{"compound": "Tl15Zn5Te12As5S8", "space_group": "P21", "method": "ML-r²SCAN+rVV10", "hole effective mass m_h* [m₀]": 0.65}
{"compound": "Ag2LaBr4F2", "space_group": "C2/m", "method": "ML-DFT-HSE06", "predicted electronic band gap [eV]": 0.00}
{"compound": "InNbO4 (indium orthoniobate)", "space_group": "C2/m", "system": "N at the O position", "method": "ML-r²SCAN with HSE06 band edges", "remark": "further charges may be stable", "donor level (+/0) above E_v [eV]": 1.22}
{"compound": "Ba4SrIn5", "space_group": "R32", "method": "ML-DFT-HSE06", "predicted electronic band gap [eV]": 0.00}
{"compound": "InGaP2(110)–Ti3SiC2 interface", "method": "ML-r²SCAN with HSE06 band edges", "remark": "this method failed a lab check", "electron barrier height [eV]": 0.66}
{"compound": "MoO3(100)/CrN(100)", "method": "ML-r²SCAN+rVV10", "remark": "this method failed a lab check", "work of separation W_sep [J m-2]": 1.29}
{"compound": "BaCaY2Se2S2F2", "space_group": "P4/nmm", "method": "ML-DFT-r2SCAN", "conduction-band effective mass [m₀]": 0.40}
{"compound": "Dy2ZrS5", "space_group": "Pnma", "method": "ML-DFT-r2SCAN", "G-modulus [GPa]": 50}
{"compound": "AlN(10-10)–VAu2 interface", "method": "ML-r²SCAN with HSE06 band edges", "remark": "this method failed a lab check", "electron barrier height [eV]": 2.68}
{"compound": "CaAgSn3", "space_group": "Cm", "system": "(001) slab", "method": "ML-DFT-r2SCAN", "surface energy per unit area [J m-2]": 0.52}
{"compound": "amorphous Zr93Ni7 oxide", "method": "ML-DFT-r2SCAN", "remark": "a learned potential made the glass", "static dielectric constant": 23.9}
{"compound": "amorphous Al36La33Hf31 oxynitride with 18% N", "method": "ML-r²SCAN+rVV10", "remark": "a learned potential made the glass", "per-atom formation energy [eV atom⁻¹]": -3.18}
{"compound": "V8Cu4Ni15Pd5", "space_group": "Fmm2", "method": "ML-DFT-r2SCAN", "intraband plasma frequency [eV]": 2.17}
{"compound": "LiCa2Al2AgH12", "space_group": "Pc", "method": "ML-r²SCAN+D4", "G-modulus [GPa]": 23.1}
{"compound": "melt-quenched amorphous Sb0.42Se0.38Ge0.13Te0.07", "method": "ML-r²SCAN+rVV10", "remark": "a learned potential made the glass", "per-atom formation energy [eV atom⁻¹]": -0.07}
{"compound": "Sc16InB3N20", "space_group": "P-3", "method": "ML-DFT-r2SCAN", "predicted electronic band gap [eV]": 0.77}
{"compound": "GeAsS", "space_group": "Pnna", "system": "As vacancy", "method": "ML-r²SCAN+rVV10 with HSE06 band edges", "remark": "further charges may be stable", "donor level (+/0) above E_v [eV]": 0.96}
{"compound": "CuCo5", "space_group": "C2/m", "method": "ML-DFT-r2SCAN", "ΔE_f [eV atom⁻¹]": 0.06}
{"compound": "Pt5CdGa", "space_group": "P4/mmm", "system": "(111) surface", "method": "ML-DFT-r2SCAN", "E_vac − E_F [eV]": 4.98}
{"compound": "TaO(PO4)", "space_group": "Imm2", "system": "at 300 K", "method": "ML-DFT-r2SCAN", "lattice contribution to thermal conductivity in the isotopically pure limit [W m-1 K-1]": 5.8}
{"compound": "amorphous Zr36Ti36Sc28 oxide", "method": "ML-r²SCAN+rVV10", "remark": "a learned potential made the glass", "per-atom formation energy [eV atom⁻¹]": -3.57}
{"compound": "single-layer WSe2 in contact with TiSe2", "method": "ML-r²SCAN+rVV10 with HSE06 band edges", "remark": "this method failed a lab check", "electron barrier height [eV]": 1.80}
{"compound": "ZrO3", "space_group": "P21/m", "system": "at 300 K", "method": "ML-r²SCAN+rVV10", "lattice contribution to thermal conductivity in the isotopically pure limit [W m-1 K-1]": 13.1}
{"compound": "Na6Sn3SeS10", "space_group": "P-1", "system": "(010) slab, from the bulk band edges", "method": "ML-DFT-HSE06", "ionisation energy [eV]": 5.53}